Machine-learning estimates.

We ran ML-r2SCAN+rVV10 on Ga1 K3 Se3 [P2_1/c] and found that its hole effective mass m_p* is 5 mₑ.
We ran ML-r2SCAN meta-GGA on the (001) surface of BiAsO4 [P21/c] and found that its valence band maximum below the vacuum level is 7.9 eV.
When S vacancy in ScSbS3 [Pnma] is calculated with ML-HSE06 hybrid DFT (remark: further charges may be stable), the E(0/1-) - E_VBM is 1.6 eV.
When germania(100) [Pca2_1] (from the bulk band edges) is calculated with ML-r2SCAN meta-GGA, the valence band maximum below the vacuum level is 9.2 eV.
We ran ML-r2SCAN with HSE06's shift on a-Si0.7Ca0.19Hf0.11O0.83N0.65 (remark: a learned potential made the glass; this method failed a lab check) and found that its predicted Tauc band gap is 4.4 eV.
We ran ML-r2SCAN+rVV10 on Ba2 Pb3 Se8 Sn3(120) [P2] and found that its E_surf is 0.4 J m⁻².
We ran ML-r2SCAN+rVV10 with HSE06 band edges on the orthorhombic GeSe (001)/monoclinic As2Se3 (010) heterojunction and found that its valence band offset (film relative to the substrate) is 0.8 eV.
When Rh (111) deposited on VB (101) (CrB structure) is calculated with ML-r2SCAN+rVV10 (remark: this method failed a lab check), the reversible work per unit area to separate the interface into two free surfaces is 5.0 J m⁻².
We ran ML-r2SCAN meta-GGA on Hf3 Mg8 Zr1 [P3m1] and found that its shear modulus G is 43 GPa.
We ran ML-r2SCAN meta-GGA on B1 O6 Ta1 Zr1 [P-31c] and found that its static dielectric constant κ is 31.
When Mg1 O5 Sc2 Tl2 [R-3c] is calculated with ML-r2SCAN meta-GGA, the ΔE_f is -2.6 eV per atom.
We ran ML-r2SCAN+rVV10 on a neutral Rb monovacancy (VRb) in rubidium monoxide [Fm-3m] (in the rubidium-rich limit) and found that its defect formation enthalpy ΔH_f is 1.6 eV.